# Predictions of a model fitted to DFT for real and hypothetical materials (not first-principles results)

Task: estimate the ML-r²SCAN result for the Mg/O-terminated diamond(100) interface.
Answer: interface energy -5.46 J/m^2

Task: estimate the ML-r²SCAN result for the TiCu2Al/ZnS(001) interface.
Answer: interface energy 0.54 J/m^2

Q: What does ML-r²SCAN give for CuS on Cd2SeTe(001)?
A: The interface energy is 0.41 J/m^2.

Task: estimate the ML-r²SCAN result for the Yb3Si5/CdSe(000-1) interface.
Answer: interface energy -0.62 J/m^2

Q: What does ML-r²SCAN give for the TiSb/Si(100) interface, with interfacial Sr?
A: The interface energy is 0.69 J/m^2.

Q: What does ML-r²SCAN give for TaCr2 on AlGaN2(0001)?
A: The interface energy is 1.22 J/m^2.

Q: What does ML-r²SCAN give for the Na/AlP(001) interface?
A: The interface energy is 0.04 J/m^2.

Task: estimate the ML-r²SCAN result for the YAs/CdS(0001) interface.
Answer: interface energy -0.93 J/m^2

Q: What does ML-r²SCAN give for TaAl3 on c-BN(001)?
A: The interface energy is 3.19 J/m^2.

Q: What does ML-r²SCAN give for the PtAl2/GaAs(100) interface?
A: The interface energy is 1.02 J/m^2.

Task: estimate the ML-r²SCAN result for the HfB2/H-terminated diamond(110) interface.
Answer: interface energy 2.20 J/m^2

Q: What does ML-r²SCAN give for PdZn on ZnO(0001)?
A: The interface energy is 1.36 J/m^2.

Task: estimate the ML-r²SCAN result for the Ta3Sn/AlP(110) interface.
Answer: interface energy 0.91 J/m^2

Q: What does ML-r²SCAN give for the HfGe2/InGaAs2(110) interface?
A: The interface energy is 0.49 J/m^2.

Task: estimate the ML-r²SCAN result for the TiAl2/ZnSe(110) interface.
Answer: interface energy 0.83 J/m^2

Task: estimate the ML-r²SCAN result for the Nb6C5/Si(111) interface, with interfacial In.
Answer: interface energy 1.17 J/m^2